ML estimates for possibly hypothetical materials:

Calculations on the KNbO<sub>3</sub>/PbTiO<sub>3</sub> heterojunction, pseudomorphic on PbHfO<sub>3</sub>(001) with an ML model of a dielectric-dependent hybrid + SOC (remark: this method failed a lab check) yield a CBM of PbTiO<sub>3</sub> relative to KNbO<sub>3</sub> of 0.3 eV.
Calculations on the SrSnO<sub>3</sub>/KTaO<sub>3</sub> heterojunction, pseudomorphic on Sr<sub>0.5</sub>Ca<sub>0.5</sub>ZrO<sub>3</sub>(001) with an ML model of a dielectric-dependent hybrid + SOC (remark: this method failed a lab check) yield a CBM of KTaO<sub>3</sub> relative to SrSnO<sub>3</sub> of -0.1 eV.
With an ML model of a dielectric-dependent hybrid + SOC, we obtain for the PbTiO<sub>3</sub>/BiInO<sub>3</sub> heterojunction, pseudomorphic on BaSnO<sub>3</sub>(001) (remark: this method failed a lab check) a CBM of BiInO<sub>3</sub> relative to PbTiO<sub>3</sub> of 0.9 eV.
With an ML model of a dielectric-dependent hybrid + SOC, we obtain for the β-In<sub>0.25</sub>Ga<sub>1.75</sub>O<sub>3</sub>/β-Al<sub>1.25</sub>Ga<sub>0.75</sub>O<sub>3</sub> heterojunction, pseudomorphic on β-Al<sub>0.5</sub>Ga<sub>1.5</sub>O<sub>3</sub>(001) (remark: this method failed a lab check) a CBM of β-Al<sub>1.25</sub>Ga<sub>0.75</sub>O<sub>3</sub> relative to β-In<sub>0.25</sub>Ga<sub>1.75</sub>O<sub>3</sub> of 1.3 eV.
Calculations on the SrZr<sub>0.5</sub>Sn<sub>0.5</sub>O<sub>3</sub>/Ba<sub>0.5</sub>Ca<sub>0.5</sub>TiO<sub>3</sub> heterojunction, pseudomorphic on KTaO<sub>3</sub>(001) with an ML model of a dielectric-dependent hybrid + SOC (remark: this method failed a lab check) yield a CBM of Ba<sub>0.5</sub>Ca<sub>0.5</sub>TiO<sub>3</sub> relative to SrZr<sub>0.5</sub>Sn<sub>0.5</sub>O<sub>3</sub> of -2.6 eV.
With an ML model of a dielectric-dependent hybrid + SOC, we obtain for the β-Al<sub>1.25</sub>Ga<sub>0.75</sub>O<sub>3</sub>/β-Al<sub>0.75</sub>In<sub>0.25</sub>GaO<sub>3</sub> heterojunction, pseudomorphic on β-Ga<sub>2</sub>O<sub>3</sub>(001) (remark: this method failed a lab check) a CBM of β-Al<sub>0.75</sub>In<sub>0.25</sub>GaO<sub>3</sub> relative to β-Al<sub>1.25</sub>Ga<sub>0.75</sub>O<sub>3</sub> of -0.7 eV.
Calculations on the β-Al<sub>0.75</sub>In<sub>0.5</sub>Ga<sub>0.75</sub>O<sub>3</sub>/β-Al<sub>1.25</sub>In<sub>0.5</sub>Ga<sub>0.25</sub>O<sub>3</sub> heterojunction, pseudomorphic on β-Al<sub>0.75</sub>In<sub>0.25</sub>GaO<sub>3</sub>(001) with an ML model of a dielectric-dependent hybrid + SOC (remark: this method failed a lab check) yield a CBM of β-Al<sub>1.25</sub>In<sub>0.5</sub>Ga<sub>0.25</sub>O<sub>3</sub> relative to β-Al<sub>0.75</sub>In<sub>0.5</sub>Ga<sub>0.75</sub>O<sub>3</sub> of 0.4 eV.
Calculations on Ba0.5Pb0.5TiO3/SrSnO3 on SrZr0.25Hf0.75O3(001) with an ML model of a dielectric-dependent hybrid + SOC (remark: this method failed a lab check) yield a CBM of SrSnO<sub>3</sub> relative to Ba<sub>0.5</sub>Pb<sub>0.5</sub>TiO<sub>3</sub> of 0.2 eV.